Output of a DFT surrogate for real and hypothetical materials (not first-principles results).

With ML-r²SCAN+U, we obtain for WO(AsO4) in C2/c a bulk modulus of 79 GPa.
Calculations on rhombohedral GeMgSe<sub>2</sub> in R-3m, No. 166 with ML-GW (G₀W₀@r²SCAN) yield a predicted band gap of 1.32 eV.
With ML-r²SCAN+rVV10, we obtain for tetragonal AuSmSb<sub>2</sub> (100) in P4/nmm, No. 129 a surface energy of 1.02 J/m².
Calculations on BaTb2O4 in Pnma (at 300 K) with ML-r2SCAN meta-GGA yield an isotopically pure lattice thermal conductivity of 5.4 W/(m K).